Mn2FeIn3O8 [R-3m] by ML-r2SCAN+U and HSE06 => ε∞ 4.16
Ta(110) in contact with ZnAl2O4(001) by ML-r2SCAN+rVV10 with HSE06 band edges => ΦBn 1.91 eV
LiMo3O2N2 [P2_1/m, No. 11] by ML-PBEsol => predicted energy gap 0.00 eV
ZnSe/ZnxMg1−xSe (x = 0.8125) heterojunction, (001) orientation, at the in-plane lattice constant of GaAs by ML-HSE06 + spin-orbit coupling (remark: this method failed a lab check) => electron barrier from ZnSe into Zn0.8125Mg0.1875Se 0.02 eV